Rough figures, taken from calculations and perturbed at random

At the approximate DFT-HSE06 level, a beryllium divacancy (Va_Be–Va_Be) in bromellite (beryllia) (remark: v_Be–v_Be(-3) may not be converged; v_Be–v_Be can rearrange into a lower defect) shows a transition level ε(−2/−3) measured from the VBM of 2.19 eV.

According to approximate DFT-HSE06, a phosphorus–fluorine defect pair (P_Si–F_i) in low quartz (silicon dioxide) (remark: P_Si–F_i(0) is lower with its parts further apart; F_i can rearrange into a lower defect) has a binding energy of the complex (energy cost of separating the pair) for (P_Si–F_i)⁰ from P_Si⁺¹ + F_i⁻¹ of 1.37 eV.